Estimates for ideal, clean interfaces

| compound | method | remark | work of separation [J/m²] |
|---|---|---|---|
| PrMg₂(100) [Fd3̄m]/MgO(100) [Fm3̄m] | ML-r2SCAN+rVV10 | this method failed a lab check: work of separation | 0.88 |
| R32 Ni3S2(10-11) on F-43m BeS(110) | ML-r2SCAN+rVV10 | this method failed a lab check: work of separation | 0.4 |
| P4mm PbTiO3(100) on C2/c BiO2(11-1) | ML-r2SCAN+rVV10 | - | 0.85 |
| Fdd2 Sr3As4(010) on Pnma SrCO3(001) | ML-r2SCAN+rVV10 | - | 0.55 |
| Mo₂N(001) [I4₁/amd]/NaTlO₂(101̄4) [R3̄m] | ML-r2SCAN+rVV10 | this method failed a lab check: work of separation | 2.56 |
| P42/mmc PtS(100) on P-3m1 Pr2O3(0001) | ML-r2SCAN+rVV10 | - | 1.42 |
| Cmcm LaRh(010) on R3c Ag3AsSe3(11-20) | ML-r2SCAN+rVV10 | this method failed a lab check: work of separation | 1.97 |
| NiSi(111) [Pnma]/MoP₂(021) [Cmc2₁] | ML-r2SCAN+rVV10 | - | 2.68 |